Estimates, from a fitted model

Columns: ML-estimated linear thermal expansion coefficient [10⁻⁶/K]; ML-estimated total thermal conductivity [W/(m K)]; ML-estimated melting point [kelvin]; ML-estimated Debye temperature [K]; ML-estimated compression modulus [GPa]
Ni0.26Fe2.74O4 9.9, 7.7, 1670, 546, 196
Al1.044Ni0.904Pt0.036Rh0.012 13.2, 47.0, 1710, 480, 161
Zr2SeSb 10.4, 9.8, 2063, 309, 108
TiHfO6 7.4, 3.33, 1566, 445, 117
In1.59Sn0.41O3.104 7.9, 7.4, 2035, 421, 176
RbY3Ta6W2O26 6.6, 1.75, 1820, 394, 149
Y2Co 13.1, 1.86, 1058, 199, 50.1
SrGd2(TiO4)2 10.1, 1.64, 2118, 490, 160
Hf2AlSe 9.5, 17.4, 1966, 276, 127
AsP0.94V0.06O4 17.4, 3.05, 838, 368, 32.4
Co6AlGe 12.2, 27.0, 1412, 412, 181
Sr0.8Eu0.2 25.6, 2.64, 996, 130, 11.9
Nb5SiB2 7.5, 36.4, 2766, 559, 227
Sc2Ge2O7 (C2/m) 3.8, 7.8, 1891, 553, 156
Y3Hf 8.9, 12.0, 1725, 226, 49.0
Nd0.59La1.41Zr2O7 9.7, 1.48, 2431, 497, 163
LuP0.09Sn1.91 15.5, 15.5, 1306, 220, 68
TiRu2Al 8.9, 34.9, 2209, 472, 226
Nd2Gd2Sb5Ag2 13.3, 5.3, 1595, 220, 62
C5Si3 2.4, 340, 2712, 1182, 241
Al0.17Fe0.83O2H 10.7, 5.8, 1192, 600, 142
Al3O4 6.0, 30.0, 2214, 1018, 248
TiHf0.88Ta0.12InC 8.3, 31.5, 2237, 409, 146
Si3N (Pm-3m) 6.0, 33.0, 1295, 596, 107